{"compound": "FeSbIr2O6", "space_group": "P1", "method": "ML-r2SCAN+U and HSE06", "normal-incidence reflectivity from ε_∞": 0.20}
{"compound": "Mg2Ti3Sb4H5Rh5", "space_group": "I-42m", "method": "ML-r²SCAN", "normal-incidence reflectivity from ε_∞": 0.39}
{"compound": "Cs10Na5Lu2In3P10", "space_group": "Ibam", "method": "ML-r2SCAN and r2SCAN+rVV10", "normal-incidence reflectivity from ε_∞": 0.17}
{"compound": "BaLu2O4 (barium lutetium oxide)", "space_group": "Pnma", "method": "ML-r²SCAN", "normal-incidence reflectivity from ε_∞": 0.11}
{"compound": "Sr2YGaS5 (strontium yttrium gallium sulfide)", "space_group": "Cmc21", "method": "ML-r²SCAN", "normal-incidence reflectivity from ε_∞": 0.15}
{"compound": "RbNd2CuSe4 (rubidium neodymium copper selenide)", "space_group": "Cmcm", "method": "ML-r²SCAN", "normal-incidence reflectivity from ε_∞": 0.20}
{"compound": "K5WO4N", "space_group": "Cmc21", "method": "ML-r²SCAN", "normal-incidence reflectivity from ε_∞": 0.064}
{"compound": "RbTlIrF6 (rubidium thallium iridium fluoride)", "space_group": "P-31c", "method": "ML-HSE", "normal-incidence reflectivity from ε_∞": 0.047}
{"compound": "Ba4Bi4Te3Se3O4", "space_group": "Ibam", "method": "ML-HSE", "normal-incidence reflectivity from ε_∞": 0.27}
{"compound": "Rb2PtBr6 (rubidium platinum bromide)", "space_group": "Fm-3m", "method": "ML-HSE", "normal-incidence reflectivity from ε_∞": 0.10}
{"compound": "LiMgTiSbO6", "space_group": "R3", "method": "ML-r²SCAN", "normal-incidence reflectivity from ε_∞": 0.11}
{"compound": "Sr2TaMoO6 (strontium tantalum molybdenum oxide)", "space_group": "Fm-3m", "method": "ML-HSE", "normal-incidence reflectivity from ε_∞": 0.15}
{"compound": "Hf3P4 (hafnium phosphide)", "space_group": "Pnma", "method": "ML-r²SCAN", "normal-incidence reflectivity from ε_∞": 0.38}
{"compound": "AgSi2VO6", "space_group": "C2/c", "method": "ML-r2SCAN+U and HSE06", "normal-incidence reflectivity from ε_∞": 0.09}
{"compound": "ZrGeTe3S", "space_group": "Cmc21", "method": "ML-r2SCAN and r2SCAN+rVV10", "normal-incidence reflectivity from ε_∞": 0.29}
{"compound": "SmCrSe3 (samarium chromium selenide)", "space_group": "Pnma", "method": "ML-r2SCAN+U and HSE06", "normal-incidence reflectivity from ε_∞": 0.29}
{"compound": "C15H13BrN2", "space_group": "P-1", "method": "ML-HSE", "normal-incidence reflectivity from ε_∞": 0.07}
{"compound": "Ca6P3N", "space_group": "R-3", "method": "ML-r2SCAN and r2SCAN+rVV10", "normal-incidence reflectivity from ε_∞": 0.17}
{"compound": "InTeI", "space_group": "Pnma", "method": "ML-HSE", "normal-incidence reflectivity from ε_∞": 0.18}
{"compound": "GaAlV2O6 (gallium aluminum vanadium oxide)", "space_group": "R3", "method": "ML-r2SCAN+U and HSE06", "normal-incidence reflectivity from ε_∞": 0.13}
{"compound": "Be4Al6O12Te", "space_group": "I-43m", "method": "ML-r²SCAN", "normal-incidence reflectivity from ε_∞": 0.07}
{"compound": "ScMnAlO5 (scandium manganese aluminum oxide)", "space_group": "Pbam", "method": "ML-r2SCAN+U and HSE06", "normal-incidence reflectivity from ε_∞": 0.14}
{"compound": "Ba2Gd(CO3)2F3", "space_group": "Pbcn", "method": "ML-r2SCAN and HSE06", "normal-incidence reflectivity from ε_∞": 0.058}
{"compound": "BiYSe2F2", "space_group": "P4mm", "method": "ML-r²SCAN", "normal-incidence reflectivity from ε_∞": 0.24}
{"compound": "LiAlPoSe", "space_group": "I212121", "method": "ML-HSE", "normal-incidence reflectivity from ε_∞": 0.17}
{"compound": "Al3ZrF7 (aluminum zirconium fluoride)", "space_group": "Cm", "method": "ML-HSE", "normal-incidence reflectivity from ε_∞": 0.08}
{"compound": "perovskite SmCrO3", "method": "ML-HSE", "normal-incidence reflectivity from ε_∞": 0.14}
{"compound": "InLa2AlO6 (indium lanthanum aluminum oxide)", "space_group": "C2/c", "method": "ML-r²SCAN", "normal-incidence reflectivity from ε_∞": 0.12}
{"compound": "Ca4Mg2Ge3Br16Cl8", "space_group": "P-1", "method": "ML-HSE", "normal-incidence reflectivity from ε_∞": 0.08}
{"compound": "Y4CdO7 (yttrium cadmium oxide)", "space_group": "C2/m", "method": "ML-r2SCAN and HSE06", "normal-incidence reflectivity from ε_∞": 0.11}
{"compound": "CaLa2Se4 (calcium lanthanum selenide)", "space_group": "I-42d", "method": "ML-r2SCAN and r2SCAN+rVV10", "normal-incidence reflectivity from ε_∞": 0.22}
{"compound": "Cs5ScTl2I8Cl6", "space_group": "P1", "method": "ML-HSE", "normal-incidence reflectivity from ε_∞": 0.10}